According to ML-r²SCAN, HfIn₂P₃ in C2/m has a plasma energy of 3.7 eV.